formula & space group & functional & remark & ω_max(Γ) [cm-1] \\
\hline
Tl6SnGe4F28 & P-43m & ML-r²SCAN+rVV10 & without LO-TO splitting & 681 \\
BaZn2(BO3)2 & Fddd & ML-DFT-r2SCAN & without LO-TO splitting & 1292 \\
BiCoVO5 & R3c & ML-r²SCAN+U+rVV10 & without LO-TO splitting & 882 \\
TiCo2Ir & P4/mmm & ML-DFT-r2SCAN & without LO-TO splitting & 275 \\
ZnNiP2S6 & C2 & ML-r²SCAN+rVV10 & without LO-TO splitting & 586 \\
SiAg4Se3S7 & I-4m2 & ML-DFT-r2SCAN & without LO-TO splitting & 510 \\
BaAgBiTe3 & P21/m & ML-r²SCAN+rVV10 & without LO-TO splitting & 136 \\
ordered NaBr0.5Cl0.5 & R-3m & ML-r²SCANh & without LO-TO splitting & 214 \\
Li3LaTe6As6S6 & R-3 & ML-r²SCAN+rVV10 & without LO-TO splitting & 350 \\
Bi2Ge2Se5 & P-3m1 & ML-DFT-r2SCAN & without LO-TO splitting & 193 \\
Cu2ZnGeTe3Se & Cm & ML-r²SCAN+rVV10 & without LO-TO splitting & 241 \\
Nd3AgSiSe7 & P63 & ML-DFT-r2SCAN & without LO-TO splitting & 433 \\